Learned estimates of DFT results for real and hypothetical materials (not first-principles results)

* monoclinic TaBaRbSe4 (P21/m, monoclinic), (101) surface plane, from the bulk band edges: ML-HSE06 hybrid DFT valence band maximum below the vacuum level 5.25 eV
* Pd(001)/Li2O(110): ML-r2SCAN+rVV10 with HSE06 band edges φBn 4.05 eV
* monoclinic V3Lu2Na3O12 (Cm, monoclinic): ML-r2SCAN meta-GGA ion-clamped dielectric constant 3.42
* trigonal TaDyO4 (P31, trigonal), temperature: 300: ML-r2SCAN meta-GGA κL (avg., isotopically pure, 300 K, r2SCAN-BTE) 3.2 W m⁻¹ K⁻¹